Estimates, from a fitted model

ML-estimated volume per atom [Å^3]:
NaFeH₄C₂ClO₆ = 11.52
K₃Ta₂GeSe₁₁ = 28.1
Sr₃LaCoReWO₁₂ = 13.24
SbAs₂AgF₁₂ = 15.47
ONbSe₂F₆ = 16.84
Nb₂W₄.₉₈Mn₀.₀₂ = 16.42
PbPd₈Sc₂Sm₂ = 17.84
Cl4H12MgN2O2 (space group P42/mnm) = 11.37
ClCs₃Mo₂O₇ = 22.6
LiTbTa2O7 = 12.24
tetragonal Sr₄Sb₂O (space group I4/mmm, #139) = 30.1
Ge₂H₈PtN₂O₃ = 10.33
KLa₂C₃O₉F = 12.88
KHgAsS₃ = 26.0
FeSb₂F₁₂ = 13.87
Mn₃Ga₂P₄ = 17.03
ZnH₂ (zinc dihydride) = 11.14
Ho₄FeN₁₄ = 13.38
ClBr = 30.6
Li₆Te₂W₆Se₂₅ = 24.8
InCuTe0.01S1.99 (space group I-42d) = 21.2
SnHg₆P₄Br₆ = 26.9
Cd₃F₂₀Hf₃Mg = 15.38
Y₀.₈Er₀.₂P = 22.5
ZnSO₃ = 12.98
BaGdRuPbO5 (space group P4mm) = 15.08
Ru₂Se₂O = 15.82
rhombohedral Na₈PbO₆ (space group R3̄, #148) = 13.72
SrFeSbAs₂S₇ = 22.9
TbGe7Au3 = 19.19
Na2ScInF7 = 14.14